Surrogate-model predictions (not simulated directly).

Ca₂Si₂AsP₃ [C2, no. 5]
functional: ML-r²SCAN
r2SCAN band gap before spin-orbit correction: 1.43 eV